formula & functional & remark & Schottky barrier to the valence band [eV] \\
\hline
ZrRh3/Ga2AsSb(001) & ML-r²SCAN with HSE06 band edges & this method failed a lab check & 0.2 \\